Task: estimate the ML-r²SCAN+rVV10 result for amorphous Sb59Ge9Te21S11 (remark: a learned potential made the glass).
Answer: formation energy 0.04 eV per atom

Task: estimate the ML-r²SCAN+rVV10 result for a-(Al2O3)0.605(Ga2O3)0.149(CaO)0.123(SiO2)0.123 (remark: a learned potential made the glass).
Answer: formation energy -3.00 eV per atom

Q: What does ML-r²SCAN+rVV10 give for a-(ZnO)0.82(SiO2)0.18 (remark: a learned potential made the glass)?
A: The formation energy is -1.90 eV per atom.

Task: estimate the ML-r²SCAN result for Ca86Ta14 metallic glass (at.%) (remark: a learned potential made the glass).
Answer: formation energy 0.19 eV per atom